Estimates for ideal, clean interfaces

With ML-r2SCAN+rVV10, we obtain for Pm-3m ScAl3(111) on Fm-3m Au(100) a separation work of 3.07 J/m^2.